Machine-learning estimates, not calculations

low quartz (SiO2), Sb_Si–Na_i center; surrogate hybrid DFT (HSE06); complex binding energy (positive means attraction) for neutral pair from neutral constituents 4.31 eV
rhombohedral LaAlO3 (R-3c), Ta on La's site next to Ta on La's site; surrogate hybrid DFT (HSE06); complex binding energy (positive means attraction) for (Ta_La-Ta_La)^0 from Ta_La^0 + Ta_La^0 0.64 eV
monoclinic HfO2 (P21/c), Ba_Hf–N_i center; estimated hybrid DFT (HSE06) (remark: shallow levels aren't counted); transition level ε(+/0) measured from the VBM 1.65 eV
ZnSe, Ca_Zn–F_Se center; estimated hybrid DFT (HSE06); complex binding energy (positive means attraction) for (Ca_Zn-F_Se)^- from Ca_Zn^0 + F_Se^- 0.83 eV
GaAs, Cl_i–Li_i center; ML-predicted hybrid DFT (HSE06); complex binding energy (positive means attraction) for (Cl_i-Li_i)^2+ from Cl_i^+ + Li_i^+ 0.01 eV
SiC (F-43m), diffusion of the Sc_C-V_C complex, 3C, charge state -1; estimated hybrid DFT (HSE06); migration barrier 4.97 eV
InGaZnO4 (P2/m), S hopping between interstitial positions, ordered crystalline, charge state -2; surrogate DFT (r2SCAN); migration barrier 1.15 eV
monoclinic ZrO2 (P21/c), Hf on Zr's site next to S on O's site; estimated hybrid DFT (HSE06) (remark: shallow levels aren't counted); transition level ε(4+/2+) measured from the VBM 1.41 eV